Mo₅Si₂ (P2)
functional: ML-r²SCAN, quasi-harmonic to first order
α_V/3 at 300 K (r2SCAN): 6.2 ppm/K

Pt₄Cu₃ (C2/m)
functional: ML-r²SCAN
average linear thermal expansion coefficient at 300 K: 10.8 ppm/K